Provenance: each value below was estimated by a machine-learned model emulating the named method, and none was calculated or measured. Some random noise has been added.

With exchange and correlation described by estimated r2SCAN, the segregation energy (best interface site versus semiconductor bulk, negative values favour pile-up) for one Sb atom in place of a host Si atom at the plane of contact between SrSi and Si(110) (remark: an idealized interface) is -1.5 eV.
Property: segregation energy (final minus initial energy as the dopant leaves the semiconductor interior for the best interface site); system: Zn substituting for Si in the interfacial region of Pd/Si(111) (remark: an idealized interface); estimated r2SCAN value: -1.52 eV.
The pair binding energy that estimated HSE06 assigns to ZrO2 (P21/c) with an extra Co atom between lattice sites sitting right next to an extra vanadium atom between lattice sites (remark: all defects neutral) is about 0.3 eV.
The entry for the B-on-Si substitution at the boundary between Si(111) and a film of PdCu3 (remark: an idealized interface) records the estimated r2SCAN interfacial segregation energy as -0.9 eV.
For N occupying one Si site directly beside substitutional Be in silicon, estimated HSE06 gives the binding energy (cost of moving the two defects far apart, all species neutral) as 2.0 eV.
Going by estimated HSE06, the pair binding energy (energy of the isolated neutral defects minus that of the neutral pair) for the Zr-on-Ge substitution and one N atom in place of a host Ge atom on neighbouring sites in SiGe (F-43m) should be about 2.0 eV.
Result for an interface holding H at an areal density of 11.7 nm^-2 between Pd(001) and rutile-type SnO2(101) (remark: this method failed a lab check: a work of adhesion's change between two substrates), estimated r2SCAN+rVV10 level, impurity-modified work of separation: about 1.5 J/m2.
The estimated r2SCAN functional places the segregation energy per dopant atom for an extra Nb atom between lattice sites at the interface of ScGe on SiGe(001) (remark: an idealized interface) at -1.4 eV.
